At the ML-DFT-r2SCAN level, a neutral Si vacancy in NbSi2 [C2/m] (Si-rich) shows a formation energy E_f of 1.93 eV.
According to ML-r2SCAN+rVV10, V(I)^× in Na5U2S4ICl8 [#71] (I-rich) has a formation energy E_f of 2.27 eV.
According to ML-DFT-r2SCAN, a neutral O vacancy in LiTmV4O8 [R-3m] (O-rich) has a formation energy E_f of 5.71 eV.
At the ML-DFT-r2SCAN level, V(N)^× in MnTi3N2 [#194] (N-rich) shows a formation energy E_f of 3.78 eV.
At the ML-DFT-r2SCAN level, V(As)^× in ZnInAsSe [#24] (As-rich) shows a formation energy E_f of 2.57 eV.
At the ML-r2SCAN+U+rVV10 level, V(Te)^× in GaBiTeO6 [#18] (Te-rich) shows a formation energy E_f of 9.63 eV.
At the ML-DFT-r2SCAN level, V(Y)^× in YMg2Ni9 [#166] (Y-rich) shows a formation energy E_f of 4.27 eV.
At the ML-DFT-r2SCAN level, V(Si)^× in MoAgSi2 [#11] (Si-rich) shows a formation energy E_f of 1.53 eV.
According to ML-DFT-r2SCAN, V(La)^× in LaCaSi [#139] (La-rich) has a formation energy E_f of 2.61 eV.
At the ML-DFT-HSE06 level, a neutral O vacancy in Fe2O3 [C2/m] (O-rich) shows a formation energy E_f of 3.53 eV.
According to ML-r2SCAN+rVV10, V(Au)^× in Ba2AuSnTe [#194] (Au-rich) has a formation energy E_f of 1.04 eV.
At the ML-DFT-r2SCAN level, V(Zn)^× in ZnGaPS [#160] (Zn-rich) shows a formation energy E_f of 3.38 eV.
At the ML-r2SCAN+rVV10 level, V(Hg)^× in Ni2HgSnTe4 [#82] (Hg-rich) shows a formation energy E_f of 0.51 eV.
At the ML-DFT-PBEsol level, V(Ge)^× in Y6Zn5Ge [#65] (Ge-rich) shows a formation energy E_f of 2.74 eV.
According to ML-DFT-r2SCAN, V(Ba)^× in Ba2P2Se6 [#14] (Ba-rich) has a formation energy E_f of 7.94 eV.
According to ML-r2SCAN+U, V(O)^× in Ce2W3O12 [#15] (O-rich) has a formation energy E_f of 5.09 eV.
At the ML-DFT-r2SCAN level, a neutral S vacancy in Ce2N2S [P-3m1] (S-rich) shows a formation energy E_f of 3.48 eV.
According to ML-DFT-r2SCAN, V(Li)^× in YLiSe2 [#113] (Li-rich) has a formation energy E_f of 3.00 eV.
At the ML-r2SCAN+rVV10 level, V(Te)^× in Ta4Ti8Te21S3 [#12] (Te-rich) shows a formation energy E_f of 1.73 eV.
According to ML-DFT-r2SCAN, a neutral O vacancy in AuYO3 [R3c] (O-rich) has a formation energy E_f of 2.29 eV.
According to ML-DFT-r2SCAN, V(N)^× in CaNb3Tb4N8 [#139] (N-rich) has a formation energy E_f of 2.98 eV.
At the ML-DFT-r2SCAN level, V(Sn)^× in SnHf5N4 [#194] (Sn-rich) shows a formation energy E_f of 1.35 eV.
At the ML-DFT-r2SCAN level, V(Ba)^× in Ba7Zn4In7Cu21Ni [#194] (Ba-rich) shows a formation energy E_f of 2.11 eV.
At the ML-DFT-r2SCAN level, V(H)^× in H14C14N3O4 [#11] (H-rich) shows a formation energy E_f of 1.66 eV.